Neural-network predictions for real and hypothetical materials:

Within ML-r2SCAN + SOC, CoNaSe (Pnma) is found to have a coefficient α of the linear-in-k spin splitting in the conduction band of 0.0000 eV Å.